Compound; Space group; System; Method; Valence band maximum below the vacuum level [eV]
TcKRbF6; P-31c; (0001)-oriented surface, from the bulk band edges; ML-HSE; 6.1
Li2SrSnS4; I-42m; (101) surface, from the bulk band edges; ML-HSE; 5.5